ML estimates for real and hypothetical materials.

Formula & Space group & Case & Theory & Remark & Result \\
\hline
non-crystalline Ge4Si80Se16 & - & - & ML-r2SCAN with HSE06's shift & a learned potential made the glass; this method failed a lab check & estimated Tauc gap energy E_T 1.34 eV \\
Pt2AgAu3 & Cmcm & - & ML-r2SCAN+rVV10 & - & plasma energy 5.63 eV \\
SrGeTeO6 & P312 & Sb on Te's site, in the growth that favours it most & ML-r2SCAN with HSE06 band edges & further charges may be stable & formation energy with the Fermi level at midgap 1.03 eV \\
SnS2O6F2 & P21/c, no. 14 & - & ML-HSE06 & - & high-frequency relative permittivity 2.60 \\
Y2TiRh2 & C2/c & - & ML-r²SCAN & - & plasma energy 2.34 eV \\
C40-structured TaSi2(10−11)/Y(0001) interface & - & - & ML-r2SCAN+rVV10 & this method failed a lab check & ideal work of separation 3.29 J/m^2 \\
HgIn4P4S & R3m, no. 160 & Au_Hg, at the defect's most favorable μ limit & ML-r2SCAN+rVV10 with HSE06 band edges & further charges may be stable & formation energy with the Fermi level at midgap 1.17 eV \\
Sr6TiSi5O18 & C2, no. 5 & - & ML-HSE06 & - & estimated E_gap 5.61 eV \\